Estimated by a model fitted to DFT

surrogate r²SCAN+rVV10 gives C2/m In2Ge2O7(110) on Fm-3m RbF(100) an interfacial work of separation of 0.65 J m⁻².